Output of a DFT surrogate for materials that may not exist (not simulated directly)

At the ML-r²SCAN+rVV10 with HSE06 band edges level, P63/mmc Tm(10-10) on F-43m TmNiSb(110) (remark: this method failed a lab check; 4f levels left out) shows a barrier height ΦBn of 0.21 eV.

According to ML-r²SCAN+rVV10 with HSE06 band edges, trigonal TiTe2(0001) deposited on cubic Sc2O3(110) (remark: this method failed a lab check) has a barrier height ΦBn of 3.94 eV.

At the ML-r²SCAN+rVV10 with HSE06 band edges level, hexagonal NbB2(10-11) deposited on tetragonal Cu2HgSiTe4(001) (remark: this method failed a lab check) shows a barrier height ΦBn of 0.17 eV.

According to ML-r²SCAN+rVV10 with HSE06 band edges, cubic Fe(110) deposited on NaCl-type TbN(100) (remark: this method failed a lab check; 4f levels left out) has a barrier height ΦBn of -0.20 eV.

According to ML-r²SCAN+rVV10 with HSE06 band edges, P63/mmc NiSb(0001) on P63mc GaN(10-10) (remark: this method failed a lab check) has a barrier height ΦBn of 1.26 eV.

According to ML-r²SCAN+rVV10 with HSE06 band edges, cubic CoSi(110) deposited on rhombohedral NaScO2(10-14) (remark: this method failed a lab check) has a barrier height ΦBn of 2.26 eV.

According to ML-r²SCAN+rVV10 with HSE06 band edges, I41md NbP(001) on I-42d AgAlS2(101) (remark: this method failed a lab check) has a barrier height ΦBn of 1.23 eV.

According to ML-r²SCAN+rVV10 with HSE06 band edges, C49 ZrSi2(021) deposited on monoclinic Pb2O3(10-2) (remark: this method failed a lab check) has a barrier height ΦBn of 0.26 eV.

According to ML-r²SCAN+rVV10 with HSE06 band edges, R-3m Sb(0001) on P63mc CdBr2(0001) [4H polytype] (remark: this method failed a lab check) has a barrier height ΦBn of 0.34 eV.

According to ML-r²SCAN+rVV10 with HSE06 band edges, tetragonal TaRu(111) deposited on rhombohedral InF3(01-12), coincidence cell 2 (remark: this method failed a lab check) has a barrier height ΦBn of 0.26 eV.

At the ML-r²SCAN+rVV10 with HSE06 band edges level, P4/mmm CoPt(001) on P-3c1 Mg4Nb2O9(0001) (remark: this method failed a lab check) shows a barrier height ΦBn of 1.69 eV.

At the ML-r²SCAN+rVV10 with HSE06 band edges level, Fm-3m PtIn2(111) on Ibam SiSe2(110) (remark: this method failed a lab check) shows a barrier height ΦBn of 0.34 eV.

At the ML-r²SCAN+rVV10 with HSE06 band edges level, B1 HoAs(100) deposited on bixbyite Dy2O3(110) (remark: this method failed a lab check; 4f levels left out) shows a barrier height ΦBn of 1.80 eV.

At the ML-r²SCAN+rVV10 with HSE06 band edges level, 3C-Ag(111) deposited on orthorhombic Bi2SiO5(100) (remark: this method failed a lab check) shows a barrier height ΦBn of 0.87 eV.

According to ML-r²SCAN+rVV10 with HSE06 band edges, Cmcm ZrSi(010) on Cmcm BaZnOS(010) (remark: this method failed a lab check) has a barrier height ΦBn of 0.81 eV.

According to ML-r²SCAN+rVV10 with HSE06 band edges, Im-3m Fe(110) on Fm-3m HfO2(110) (remark: this method failed a lab check) has a barrier height ΦBn of 1.58 eV.

At the ML-r²SCAN+rVV10 with HSE06 band edges level, hexagonal CrSb(10-11) deposited on cubic CaTe(100) (remark: this method failed a lab check) shows a barrier height ΦBn of 0.63 eV.

According to ML-r²SCAN+rVV10 with HSE06 band edges, orthorhombic ScGe2(021) deposited on hexagonal MoSe2(0001) (remark: this method failed a lab check) has a barrier height ΦBn of 0.58 eV.

According to ML-r²SCAN+rVV10 with HSE06 band edges, cubic YSb(100) deposited on orthorhombic La2TiO5(001) (remark: this method failed a lab check) has a barrier height ΦBn of 1.17 eV.

At the ML-r²SCAN+rVV10 with HSE06 band edges level, tetragonal Mn2Au(001) deposited on cubic CaO(100) (remark: this method failed a lab check) shows a barrier height ΦBn of 1.84 eV.

According to ML-r²SCAN+rVV10 with HSE06 band edges, P63/mmc MnAs(10-10) on Ia-3 Lu2O3(110), fit 3 (remark: this method failed a lab check) has a barrier height ΦBn of 2.36 eV.

According to ML-r²SCAN+rVV10 with HSE06 band edges, cubic TaC(100) deposited on tetragonal Cu2HgGeS4(001) (remark: this method failed a lab check) has a barrier height ΦBn of 0.11 eV.

According to ML-r²SCAN+rVV10 with HSE06 band edges, fcc Ni(111) deposited on orthorhombic Cs2S3(110) (remark: this method failed a lab check) has a barrier height ΦBn of 1.78 eV.

According to ML-r²SCAN+rVV10 with HSE06 band edges, P63/mmc Ho(10-10) on F-43m BeTe(111)B, fit 3 (remark: this method failed a lab check; 4f levels left out) has a barrier height ΦBn of 1.09 eV.